Surrogate-model predictions

| Formula | Case | Functional | Association energy (neutral pair from neutral constituents, energy cost of separating the pair) [eV] |
|---|---|---|---|
| monoclinic zirconium dioxide | In_Zr–Mn_Zr | ML-hybrid DFT (HSE06) | 0.83 |